Estimates, from a fitted model

# ML-estimated band gap [eV]; ML-estimated Debye temperature θ_D [K]; ML-estimated dielectric constant; ML-estimated formation enthalpy per atom [eV/atom]; ML-estimated thermal conductivity [W/(cm K)]
O2Sn0.9Ti0.1 (Pa-3): 3.89, 550, 17.4, -2.1, 0.129
Ca0.6Sr2.4SbN: 1.21, 300, 24.0, -1.1, 0.0192
CuSbBr2O: 1.94, 170, 18.5, -0.8, 0.0073
Sb2O2Te: 0.84, 250, 121, -1.0, 0.0265
Cr0.8In0.2As2S4: 1.42, 240, 16.7, -0.38, 0.0118
Li2Ir0.92W0.08O3: 0.44, 410, 18.5, -1.7, 0.0365
Li3Sb0.05As0.95: 1.75, 460, 11.7, -0.78, 0.0379
CrSiSe: 0.64, 380, 18.2, -0.42, 0.0435
Hg2AgAlSe4: 0.97, 160, 16.4, -0.47, 0.00499
Na2Ba(GeTe3)2: 1.11, 140, 12.1, -0.73, 0.0052
Ba0.95Eu0.05Cu2SnSe4: 1.64, 210, 12.8, -0.9, 0.0079
S0.15O0.85: 4.91, 190, 3.41, -0.32, 0.0212
LiRb4IO6: 3.28, 250, 8.6, -1.5, 0.0077
Lu1.6Gd0.4O3: 5.64, 380, 13.5, -3.9, 0.0496
Ag2BeGeSe4: 2.00, 220, 9.9, -0.40, 0.0062
Mn2OS: 2.76, 340, 15.5, -1.5, 0.0399
H0.9Na0.1InOSe: 2.22, 220, 12.9, -1.0, 0.0163
BeHg3Te3.8Se0.2: 0.54, 160, 17.8, -0.23, 0.0080
NbCaAsO2: 0.84, 350, 31.9, -2.3, 0.0279
Cu0.16Tl0.84In5S8 (Fd-3m): 1.88, 230, 19.9, -0.70, 0.0125
RbPb0.2Sn0.8I3: 1.31, 120, 27.5, -1.0, 0.00302
Gd15Ga8N25: 2.52, 400, 22.0, -1.3, 0.0409
BSb6O: 0.62, 190, 26.0, -0.26, 0.0320
TlFeNa2Se4: 1.14, 160, 13.5, -0.68, 0.0086
Mg2Ge0.1Si0.9: 0.80, 570, 20.8, -0.24, 0.0471
Li4LaBW4O17: 4.08, 350, 12.5, -2.5, 0.0180
GdSe66: 1.77, 150, 12.2, -0.03, 0.0117
Ba3As3ClSe10: 1.70, 170, 12.4, -1.0, 0.0059
Cd3AgPSe6: 1.73, 180, 11.3, -0.45, 0.0064
CuIn0.86Al0.14S2: 1.64, 280, 10.2, -0.67, 0.0315
Zn0.7S0.6Ga0.3P0.4: 2.58, 360, 9.9, -0.8, 0.066
Hg0.35Ba0.65Se: 1.96, 180, 15.5, -1.6, 0.0058